Estimates, from a fitted model

ML-estimated bulk modulus K [GPa]
Ti15Os3O14 = 210
ZnLiF3 = 79
Ag2InYb (Fm-3m, cubic) = 71
Cu6Ga6Gd = 110
GdAu0.96Zn1.04 = 84
Mg0.08Al1.99Ni0.037Cu0.703Fe0.18O4 = 201
La2Ni1.67Cd0.8Mg0.2 = 57
Al0.8366Ru0.0534B2 = 179
PbTiS3 = 37.7
ZrTaAgC = 169
La0.97Sm0.03Pd3B0.48 = 130
Sn0.9956Te0.95S0.05 = 37.7
Ti2AsC = 177
EuSi3 = 78
ScO3N = 69
Y2P2Cd3Se3S8 = 44.8
BTl = 61
Li5Sr2H9 = 35.6
Zn2Li4SiS6 = 48.2
LuSe12 = 19.2
Nb0.2Ta0.8C0.96 = 337
Cd2Ho2Ge2C2O13 = 112
Fe0.828Co0.092Cr2S4 = 84
Li2Ag2Hg3I8S = 17.9
Al4CeSb12 = 51
Ho2O5Zn2 = 144
Ba2NdBi2O6H = 61
Al2CeGe2 = 75
Tb0.1Nd0.9 = 33.2
MnLiSb = 35.2
NaMnO4 = 24.3
Ni6Gd2Dy = 113